Surrogate-model predictions

Compound & Method & Remark & Result \\
\hline
BaSe$_{3}$(100) on a SrF$_{2}$(111) substrate & estimated r²SCAN+rVV10 & - & work of interfacial separation 0.4 J/m^2 \\
BaMgF$_{4}$(010) on a Ba$_{2}$CaWO$_{6}$(101) substrate & estimated r²SCAN+rVV10 & - & work of interfacial separation 0.97 J/m^2 \\
Hf$_{2}$N$_{2}$S(0001) on a Rb$_{2}$O(111) substrate & estimated r²SCAN+rVV10 & - & work of interfacial separation 0.43 J/m^2 \\
TaB$_{2}$(10$\bar{1}$2) on a Cu$_{2}$HgSiS$_{4}$(010) substrate & estimated r²SCAN+rVV10 & this method failed a lab check: work of separation & work of interfacial separation 2.27 J/m^2 \\
Au(111) on a Na$_{2}$O(111) substrate & estimated r²SCAN+rVV10 & this method failed a lab check: work of separation & work of interfacial separation 0.68 J/m^2 \\
A15 W(110) on a ZrRh$_{3}$(110) substrate & estimated r²SCAN+rVV10 & - & work of interfacial separation 5.63 J/m^2 \\
Ni(110) on a LaAsTe(101) substrate & estimated r²SCAN+rVV10 & this method failed a lab check: work of separation & work of interfacial separation 2 J/m^2 \\
LaZn(110) on a LuTaO$_{4}$(010) substrate & estimated r²SCAN+rVV10 & this method failed a lab check: work of separation & work of interfacial separation 1.08 J/m^2 \\
Au(001) on SrMoO4(112) (scheelite structure) & estimated r²SCAN+rVV10 & this method failed a lab check: a work of adhesion's change between two substrates & work of separation (WoS) 0.62 J/m^2 \\
NiAl(110) on a LuPd(110) substrate & estimated r²SCAN+rVV10 & - & work of interfacial separation 2.76 J/m^2 \\
P63mc MoN(10-11) on Pnma MoO3(100) & estimated r²SCAN+rVV10 & this method failed a lab check: work of separation & work of interfacial separation 1.72 J/m^2 \\
Ta$_{2}$C(01$\bar{1}$1) on a GdSb(100) substrate & estimated r²SCAN+rVV10 & - & work of interfacial separation 2.38 J/m^2 \\
B$_{6}$P(10$\bar{1}$1) on an As$_{2}$Se$_{3}$(010) substrate & estimated r²SCAN+rVV10 & - & work of interfacial separation 2.19 J/m^2 \\
TiAl(101) on an ErMg(100) substrate & estimated r²SCAN+rVV10 & - & work of interfacial separation 2.53 J/m^2 \\
Fm-3m Ag(111) on P-3m1 MgCl2(0001) & estimated r²SCAN+rVV10 & this method failed a lab check: work of separation & work of interfacial separation 0.31 J/m^2 \\
ThP(100) on a HfC(100) substrate & estimated r²SCAN+rVV10 & - & work of interfacial separation 1.32 J/m^2 \\
ZrTe$_{3}$(001) on a Cs(100) substrate & estimated r²SCAN+rVV10 & - & work of interfacial separation 1.02 J/m^2 \\
BaMg$_{2}$As$_{2}$(0001) on a Na$_{3}$OCl(100) substrate & estimated r²SCAN+rVV10 & - & work of interfacial separation 1.2 J/m^2 \\
Nb$_{6}$C$_{5}$(021) on a Na(110) substrate & estimated r²SCAN+rVV10 & - & work of interfacial separation 1.32 J/m^2 \\
BaNbO$_{3}$(100) on a LaYO$_{3}$(001) substrate & estimated r²SCAN+rVV10 & this method failed a lab check: work of separation & work of interfacial separation 1.61 J/m^2 \\
cubic MgSe(100) deposited on rhombohedral RbLaS2(10-11) & estimated r²SCAN+rVV10 & - & work of interfacial separation 0.3 J/m^2 \\
P6/mmm ScB2(10-11) on P63/mmc Er(10-10) & estimated r²SCAN+rVV10 & - & work of interfacial separation 2.87 J/m^2 \\
TiSi(110) on a Cd(0001) substrate & estimated r²SCAN+rVV10 & - & work of interfacial separation 1.45 J/m^2 \\
ScPd$_{3}$(100) on a LaMg$_{2}$(100) substrate & estimated r²SCAN+rVV10 & - & work of interfacial separation 3.12 J/m^2 \\